* C14H17N3S (P-1, triclinic), neutral point defect Va_H, H-rich conditions: ML-r2SCAN+rVV10 formation energy E_f 1.68 eV
* Sc5Sb3 (Pnma, orthorhombic), neutral point defect Va_Sb, Sb-rich conditions: ML-DFT-r2SCAN formation energy E_f 3.92 eV
* ZrMnP (Pnma, orthorhombic), neutral point defect Va_Zr, Zr-rich conditions: ML-DFT-r2SCAN formation energy E_f 3.36 eV
* Sr2YMg3Zn6Ag3 (I4mm, tetragonal), neutral point defect Va_Ag, Ag-rich conditions: ML-DFT-r2SCAN formation energy E_f 0.76 eV